{"formula": "FrNaAg4V2O8", "sg": "P-1, triclinic", "xc": "ML-r2SCAN+rVV10", "formation enthalpy [eV/atom]": -1.64}
{"formula": "BiSb3Te6", "sg": "R-3m, rhombohedral", "case": "As replacing Te (As_Te)", "xc": "ML-HSE", "remark": "further charges may be stable", "transition level ε(0/1-) measured from the VBM [eV]": 0.00}
{"formula": "Zr2Co3Ni3Rh4", "sg": "P-43m", "xc": "ML-r²SCAN", "predicted E_gap [eV]": 0.00}
{"formula": "Pt2RhSi", "sg": "P4/mmm, tetragonal", "xc": "ML-r²SCAN", "Drude plasma energy ħΩ_p [eV]": 4.01}
{"formula": "Nb13CrSi10", "sg": "R-3m", "xc": "ML-r²SCAN", "Drude plasma energy ħΩ_p [eV]": 2.22}
{"formula": "P", "sg": "Cmce, orthorhombic", "case": "dilute Rh dopant", "xc": "ML-r2SCAN+rVV10", "E_sol relative to the pure solute element [eV]": 0.17}
{"formula": "ZnP2", "sg": "Pnma", "case": "(210) surface", "xc": "an ML model of the study of adsorption in HSE06+D4 (starting from r2SCAN's structures)", "ΔE_ads of O (HSE06-D4) [eV]": 0.23}
{"formula": "Sr2Pd2BiP", "sg": "Pmmn", "case": "(011) surface", "xc": "ML-r2SCAN+rVV10", "surface formation energy [J m⁻²]": 0.88}
{"formula": "Ag2HgI4", "sg": "P-42m, tetragonal", "xc": "ML-r2SCAN+rVV10", "hole effective mass mp* [m_e]": 1.04}
{"formula": "ZnSiN2", "sg": "Pna21, orthorhombic", "case": "V_Zn migration, ion charge: 2, path: the easiest", "xc": "ML-HSE06 on a learned potential's paths", "E_mig [eV]": 0.84}
{"formula": "CuZn(110) on KMgF3(110) (cubic perovskite structure)", "xc": "ML-r2SCAN+rVV10", "remark": "this method failed a lab check", "W_sep [J m⁻²]": 0.48}
{"formula": "CuCr2O6(OLi)2", "sg": "P21/c, monoclinic", "case": "(010) face", "xc": "ML-r2SCAN+U+rVV10", "surface formation energy [J m⁻²]": 0.46}
{"formula": "Ca6In2NF", "sg": "Fm-3m, cubic", "xc": "ML-r²SCAN", "bulk modulus B [GPa]": 44.8}
{"formula": "Zn0.1875Cd0.4375Mg0.375S/ZnSe heterostructure, strained to GaAs (110)", "xc": "ML-HSE06 + spin-orbit coupling", "remark": "this method failed a lab check", "valence band discontinuity ΔEv (positive if higher in Zn0.1875Cd0.4375Mg0.375S) [eV]": -0.90}
{"formula": "non-crystalline Te0.58Ge0.29S0.08In0.05", "xc": "ML-r2SCAN+rVV10", "remark": "a learned potential made the glass", "ΔE_form [eV/atom]": -0.02}
{"formula": "Sr8La3Tl6Si9Pd5", "sg": "C2, monoclinic", "xc": "ML-r²SCAN", "formation enthalpy [eV/atom]": -0.66}